# Predictions of a model fitted to DFT (not simulated directly)

| Formula | Space group | Theory | Remark | Result |
|---|---|---|---|---|
| amorphous P63Si22H15 at 1.849 g/cm³ | - | ML-r2SCAN+rVV10 | a learned potential made the glass | energy of formation 0.09 eV per atom |
| amorphous SiO2/HfO2 stack with an oxide layer whose cations are 75% boron and 25% lithium | - | ML-DFT (r2SCAN) | a learned potential made the glass; this method failed a lab check; the HfO2 is largely crystalline | shift in threshold voltage -0.582 V |
| TlSeO | P3m1 | ML-r2SCAN+rVV10 | - | bulk modulus K 26.8 GPa |
| LaZrSb | I4/mmm | ML-DFT (r2SCAN) | - | shear modulus μ 36.9 GPa |